Rough figures, taken from calculations and perturbed at random.

With the approximate r²SCAN functional, the migration barrier along [0 0 1] for Ar_i diffusion in orthorhombic Si2N2O (Cmc21, q=0) works out to 0.8 eV.
Using approximate r²SCAN, we find that the segregation energy E_seg from the Al0.25Ga0.75As interior for C in place of As at the interface of Al0.25Ga0.75As on GaAs(001) (1.56×10¹⁴ per cm²) is -0.01 eV.
Question: For K migration by the interstitial mechanism in La2O3 (P-3m1, hexagonal, charge +1), what is the 2D migration barrier in the (0 0 1) plane in approximate r²SCAN? Answer: about 1.1 eV.
Density functional theory with approximate HSE puts the E(0/2-) - E_VBM for a pair made of a tin dopant on a hafnium site and a zirconium dopant on a hafnium site (Sn_Hf–Zr_Hf) in m-HfO2 at 4.86 eV.
Approximate r2SCAN+rVV10 with HSE06 band edges conduction band offset of ZrO2 with respect to YBO3 for t-ZrO2(100) deposited on orthorhombic YBO3(100): about -0.6 eV.
For the migration barrier for 3D diffusion for Mn_i diffusion in bixbyite In2O3 (Ia-3, q=+3, unpaired electrons: 4) (remark: r2SCAN's barrier changed by +0.40 eV from the smaller supercell to the larger, so it may not be converged in the cell's size), the approximate HSE value is 0.32 eV.
Q: What is the approximate r²SCAN energy of segregation from the germanium interior to the interface for Bi replacing Ge or Si at the interface between Ge and the Si(111) substrate (1.95×10¹⁴/cm²)? A: -0.19 eV.
The approximate r²SCAN number for the E(2-/3-) - E_VBM of a pair made of a tungsten dopant on a hafnium site and interstitial hydrogen (W_Hf–H_i) in ZrHfO4 (Pc, atomically ordered alloy) (remark: some electrons of W_Hf–H_i(-3) may be the host's own) is 3.98 eV.
Method: approximate r2SCAN+rVV10; property: W_sep; structure: hexagonal Zr5Ge3(10-11)/hexagonal Dy(0001); value: about 2.78 J/m2.
